Estimated by a model fitted to DFT

| Formula | Functional | Remark | Work of separation per unit area [J m⁻²] |
|---|---|---|---|
| V₅Si₃(100) on Cu(100) | surrogate r2SCAN+rVV10 | - | 3.6 |
| bcc W(100) on KZnF₃(110) | surrogate r2SCAN+rVV10 | this method failed a lab check: work of separation | 1.6 |
| VNi₃(001) on MoP₂(010) | surrogate r2SCAN+rVV10 | - | 3.3 |
| Sc₂C(10-10) on AlGa₃N₄(010) [wurtzite (11-20)] | surrogate r2SCAN+rVV10 | this method failed a lab check: work of separation | 2.6 |
| P4/mmm K2PtCl4(111) on P-3m1 Pr2O2S(01-11) | surrogate r2SCAN+rVV10 | - | 0.7 |
| LaPb₃(110) on Zr₂InN(0001) | surrogate r2SCAN+rVV10 | - | 2.5 |
| Pnma TiB(001) on Pnma Cr3C2(001) | surrogate r2SCAN+rVV10 | - | 5 |
| InAs(111)A on InGaN₂(010) [wurtzite (10-10)] | surrogate r2SCAN+rVV10 | - | 1.3 |
| MoB(001) on Bi₂GeTe₄(0001) | surrogate r2SCAN+rVV10 | this method failed a lab check: work of separation | 0.8 |
| Pm-3m NdCd(110) on Fm-3m Cu(100) | surrogate r2SCAN+rVV10 | - | 2.5 |
| AuZn(100) on ScPt₃(110) | surrogate r2SCAN+rVV10 | - | 4 |
| ZrSi₂(010) on MgPd(110) | surrogate r2SCAN+rVV10 | - | 3 |
| Ni₃P(110) on ErMg(110) | surrogate r2SCAN+rVV10 | - | 3.2 |
| HfRu(111) on GaAs(111)B | surrogate r2SCAN+rVV10 | this method failed a lab check: work of separation | 3.4 |
| P63/mmc Ti2GaC(0001) on Cmcm ScGe(111) | surrogate r2SCAN+rVV10 | - | 3.4 |
| PrH₂(110) on Zr₂InN(0001) | surrogate r2SCAN+rVV10 | - | 2 |